Crystal  Symmetry  Case  Theory  Remark  Result
NbMo2Ga2C4  Immm  -  ML-DFT (r2SCAN)  -  shear modulus 136 GPa
Ti(0001) on TiO2(100) (rutile structure)  -  -  ML-r2SCAN+rVV10 with HSE06 band edges  -  electron barrier 0.32 eV
monoclinic LaY7S12  C2/c  -  ML-DFT (r2SCAN)  -  mean linear thermal expansion at 300 K 8.3 ppm/K
cubic cobalt  Pm-3n  Rh in dilute solid solution  ML-DFT (r2SCAN)  -  heat of solution from its element 0.07 eV
triclinic C20H25NO4  P1  -  ML-r2SCAN+rVV10  -  hole mass 12.9 m_e
triclinic TaNbNi2O7  P-1  -  ML-r2SCAN+U  -  shear modulus 82 GPa
triclinic Al2In3Ag5Se5S5  P-1  -  ML-DFT (r2SCAN)  -  bulk modulus 45.2 GPa
cubic K8SnSb4  Fd-3m  temperature: 300  ML-DFT (r2SCAN)  -  mean lattice thermal conductivity with one isotope of each element at 300 K by the Boltzmann equation in r2SCAN 0.75 W/(m K)
orthorhombic Sr3In2N4  Pnna  -  ML-r2SCAN+rVV10  -  bulk modulus 83 GPa
(111)-oriented cubic Rb2LiBiF6 surface  Fm-3m  -  ML-DFT (r2SCAN)  -  surface energy 0.30 J/m2
Ta3W2Os  Cmmm  (001) surface  ML-DFT (r2SCAN)  -  adsorption energy of H by r2SCAN -1.09 eV
triclinic Mg5Al6O14  P-1  -  ML-hybrid DFT (HSE06)  -  predicted band gap 6.69 eV
(010)-oriented orthorhombic NaZn2AlS4 surface  Pmn21  -  ML-r2SCAN+rVV10  -  ionization energy 6.12 eV
BaSn0.5Ti0.5O3/PbZr0.75Sn0.25O3 heterostructure, (001) orientation, at the in-plane lattice constant of YLuO3  -  -  an ML model of a dielectric-dependent hybrid + spin-orbit coupling  this method failed a lab check  electron barrier from the first layer into the second -0.54 eV
SrCaAs2O7  P-1  -  ML-r2SCAN+U  -  predicted band gap 4.42 eV
amorphous Zn35In30Al22Ga13 oxide  -  -  ML-r2SCAN+rVV10  a learned potential made the glass  formation energy -2.07 eV/atom
Au  Fm-3m  dilute Ru solute  ML-DFT (r2SCAN)  -  heat of solution from its element 1.41 eV
Ge0.47Sb0.18S0.18Se0.17 glass  -  -  ML-r2SCAN+rVV10  a learned potential made the glass  density 4.79 g/cm³
monoclinic Sr8Ag3Po2P3  Cm  -  ML-r2SCAN+rVV10  -  mean electron mass 0.63 m_e
Pb(001)–LiTaO3(11−20) interface  -  -  ML-r2SCAN+rVV10 with HSE06 band edges  -  electron barrier 0.95 eV
Hf0.62Ti0.18Pb0.14Si0.06O1.86 glass  -  -  ML-r2SCAN+rVV10  a learned potential made the glass  Young's modulus 112 GPa
monoclinic Na2Li2ThTe4  C2/m  -  ML-r2SCAN+rVV10  without LO-TO splitting  top optical phonon 322 cm-1
amorphous Fe79Al13Co8  -  -  ML-DFT (r2SCAN)  a learned potential made the glass  formation energy 0.02 eV/atom
triclinic Ca2WN3  P-1  -  ML-DFT (r2SCAN)  -  shear modulus 42.3 GPa